Estimated by a model fitted to DFT

crystal, functional, remark, interfacial work of separation [J/m2]
LuPd(111)/PaAs(100) interface, surrogate r²SCAN+rVV10, -, 2.23
Cmcm YSi(001) on Fm-3m Ir(111), surrogate r²SCAN+rVV10, -, 3.82
F-43m SiC(110) on Cc Cu2SiSe3(010), surrogate r²SCAN+rVV10, -, 1.54
PtSn(10-10)/XeF4(10-2) interface, surrogate r²SCAN+rVV10, this method failed a lab check: work of separation, 3.56
P63/mmc PtSb(10-10) on R-3m MoB2(10-14), surrogate r²SCAN+rVV10, -, 1.66
La2Pd2O5(100)/ZnO(0001)A interface, surrogate r²SCAN+rVV10, -, 1.58
TiIr3(111)/BeO(0001)B interface, surrogate r²SCAN+rVV10, this method failed a lab check: work of separation, 1.96
ZrTe(10-10)/RuSe2(100) interface, surrogate r²SCAN+rVV10, this method failed a lab check: work of separation, 0.46
TaNi2(112)/ScAlN2(010) [wurtzite (10-10)] interface, surrogate r²SCAN+rVV10, this method failed a lab check: work of separation, 2.53
F-43m BeS(110) on Ia-3 In2O3(110), surrogate r²SCAN+rVV10, -, 2.25
Pm-3m CsPbBr3(110) on R-3m KYS2(10-14), surrogate r²SCAN+rVV10, -, 0.34
Ti3Al(10-10)/RbCaF3(100) interface, surrogate r²SCAN+rVV10, this method failed a lab check: work of separation, 1.36
Cu2GeTe3(010)/InS(010) interface, surrogate r²SCAN+rVV10, this method failed a lab check: work of separation, 0.56
Pt3Ge(112)/NdHg(110) interface, surrogate r²SCAN+rVV10, -, 3.48
Pt3Sn(111) deposited on polar orthorhombic hafnia-structured HfO2(110), surrogate r²SCAN+rVV10, this method failed a lab check: a work of adhesion's change between two substrates, 1.5
Y(0001) deposited on TiSi(001), surrogate r²SCAN+rVV10, "this method has passed no lab check, and failed one on pairs that react", 2.77
Mg(10-10)/Ir(100) interface, surrogate r²SCAN+rVV10, -, 4.51
TaN(10-10) [P-6m2]/ScPtSb(110) interface, surrogate r²SCAN+rVV10, this method failed a lab check: work of separation, 1.41
Cmcm YGe3(021) on Pm-3m YbHg(100), surrogate r²SCAN+rVV10, -, 2.32
P6/mmm SrAg5(0001) on P63/mmc Zr2N2S(0001), surrogate r²SCAN+rVV10, this method failed a lab check: work of separation, 1.17
Pd(110)/Si2N2O(010) interface, surrogate r²SCAN+rVV10, this method failed a lab check: work of separation, 2.13
CaMg2Bi2(0001)/Bi2Te2S(0001) interface, surrogate r²SCAN+rVV10, -, 0.38
VB(111)/rhombohedral GeTe(11-20) interface, surrogate r²SCAN+rVV10, this method failed a lab check: work of separation, 1.92
Pd(111) deposited on zinc blende-structured SiC(110), surrogate r²SCAN+rVV10, this method failed its lab check, 3.8
Pm-3n Nb3Sn(110) on R-3 MgTiO3(10-14), surrogate r²SCAN+rVV10, this method failed a lab check: work of separation, 2.16
LaRh2(111)/YbIn(111) interface, surrogate r²SCAN+rVV10, -, 2.62
NiB(111)/ZrS2(0001) interface, surrogate r²SCAN+rVV10, this method failed a lab check: work of separation, 0.42
I4/mmm Pt2Si(101) on I-42d CuInS2(101), surrogate r²SCAN+rVV10, this method failed a lab check: work of separation, 1.38
RbNdO2(10-14)/AlAs(110) interface, surrogate r²SCAN+rVV10, -, 0.71
ZrRu(100)/HoTe(100) interface, surrogate r²SCAN+rVV10, -, 2.63
Tl(0001) deposited on Y2Si2O7(110), surrogate r²SCAN+rVV10, this method failed a lab check: a work of adhesion's change between two substrates, 0.5
YZn(111)/BaMg2Sb2(0001) interface, surrogate r²SCAN+rVV10, this method failed a lab check: work of separation, 1.89